Output of a DFT surrogate for known or invented materials (not calculations).

We ran ML-DFT (r2SCAN) on SiAsP [Pmn21] and found that its estimated gap slope with log volume is 3.40 eV.

We ran ML-DFT (r2SCAN) on BaZnVAl2 [I4mm] and found that its reflectance (550 nm) is 51.2 %.

When Fe2Ge3Sb [P4/mmm] is calculated with ML-DFT (r2SCAN), the resistivity times mean free path along worst axis is 38.5 ×10⁻¹⁶ Ω m².

We ran ML-r²SCAN+U on Ruddlesden-Popper Ni3Nd4O10 [P21/c] and found that its states at Fermi level is 0.094 per eV per atom.

We ran ML-r²SCAN+rVV10 on POCl3 [C2/m] and found that its isochoric specific heat at 298 K is 0.656 J/(g K).

We ran ML-r²SCAN+rVV10 on F18H20Cl6O10 [Pm] and found that its electron density of states mass is 6.3 m_e.

We ran ML-DFT (r2SCAN) on MoCdZnMgN4 [I-42m] and found that its electron mass (in the ab plane) is 0.51 m_e.

We ran ML-DFT (r2SCAN) on Ga5Pd3Ba2 [Ibam] and found that its interband ε2 (1 eV) is 40.5.

We ran ML-hybrid DFT (HSE06) on AlGdS3 [Aem2] and found that its electronic polarisability is 16.6 Å³ per formula unit.

We ran ML-r²SCAN shifted to the HSE06 gap on ordered Rb1.5K0.5MoO4 [P-3m1] and found that its onset of direct absorption at 1 per μm is 6.13 eV.

When lanthanum stannate [Fd-3m] is calculated with ML-DFT (r2SCAN), the distance to the next conduction band is 1.54 eV.

When FrLiCu2Br4 [I222] is calculated with ML-r²SCAN+rVV10, the estimated least direct gap with spin-orbit coupling is 2.97 eV.